Machine-learning estimates, not calculations

1. bixbyite In2O3 [Ia-3], As on O's site next to B on In's site: ML-HSE06 (remark: shallow levels aren't counted) (5+/3+) level relative to the valence band maximum 1.18 eV
2. sapphire (alumina), Cd on the Al site adjacent to Hf on the Al site (CdAl–HfAl): ML-HSE06 (remark: shallow levels aren't counted) (−/2−) level relative to the valence band maximum 7.64 eV
3. molybdenite (molybdenum disulfide) [P6₃/mmc], vacancy on the Mo sublattice adjacent to the Co interstitial (V_Mo–Coᵢ): ML-estimated HSE06 (remark: shallow levels aren't counted) (0/−) level relative to the valence band maximum 0.29 eV
4. wurtzite gallium nitride [P6₃mc], B on the Ga site adjacent to the O interstitial (B_Ga–Oᵢ): ML-predicted HSE06 (remark: shallow levels aren't counted) (+/0) level relative to the valence band maximum 0.62 eV